Learned estimates of DFT results (not calculations).

At the ML-r²SCAN and r²SCAN+rVV10 level, ordered Ga2Te2.25S0.75 (space group No. 108) shows an ε_∞ of 6.96.
According to ML-r²SCAN, IrNbTa6 (space group No. 65) has a plasma energy ħω_p of 5.63 eV.
According to ML-r²SCAN+rVV10, C10H14MnO9 (space group P-1) has an electron effective mass of 5.7 m_e.
According to ML-r²SCAN, Ge6Ir7Sr4 (space group No. 229) has an intrinsic resistivity at 300 K of 56 μΩ cm.
According to ML-r²SCAN+rVV10, Ba5GeSb2 (space group R3m) has an enthalpy of formation of -1.01 eV atom⁻¹.
At the ML-r²SCAN+rVV10 level, Pt2RhTe6 (space group No. 162) shows a modulus of rigidity of 32.5 GPa.
At the ML-r²SCAN+rVV10 with HSE06 band edges level, As vacancy in Ga2AsP (space group I-42d) (in the growth that favours it most) (remark: further charges may be stable) shows a midgap formation energy of 2.77 eV.
At the ML-r²SCAN level, Cu2HgMnS4 (space group No. 121) shows a B_0 of 73 GPa.
According to ML-r²SCAN, Cs2In3O6Rb (space group No. 164) has a modulus of rigidity of 42.3 GPa.
According to ML-r²SCAN+rVV10, a-(In2O3)0.46(HfO2)0.336(ZnO)0.204 (remark: a learned potential made the glass) has a Young modulus of 113 GPa.
At the ML-r²SCAN level, the (0001) facet of GaRu3Zr2 (space group No. 194) shows a ΔE_N* (r2SCAN) of -1.25 eV.
At the ML-r²SCAN level, FeNb4Os3Sb4 (space group No. 215) shows a B_0 of 186 GPa.
According to ML-r²SCAN+rVV10, Au5BaPd2Sn9 (space group No. 2) has a modulus of rigidity of 22.9 GPa.
At the ML-r²SCAN+rVV10 with HSE06 band edges level, a film of cubic HoTe (100) on cubic Si (100), lattice match 4 (remark: this method failed a lab check; 4f levels left out) shows an n-SBH of 0.58 eV.
At the ML-r²SCAN level, ScTiV2 (space group No. 225) shows a plasma energy ħω_p of 3.13 eV.
At the ML-r²SCAN with HSE06 band edges level, chlorine substituting for oxygen (ClO) in F2O3WZn (space group No. 63) (remark: further charges may be stable) shows a (+/0) CTL above the VBM of 3.86 eV.